Estimates, from a fitted model

Typical value at room temperature, ML-estimated thermal conductivity of NaPd₂Se₃: 0.0145 W/(cm K)

Typical value at room temperature, ML-estimated Debye temperature θ_D of HfCuMg: 260 K

Typical value at room temperature, ML-estimated mean atomic volume of monoclinic AsV₄O₉ (space group P2/c): 11.60 Å³

Typical value at room temperature, ML-estimated fusion temperature of Rb₂SiCl₆: 630 K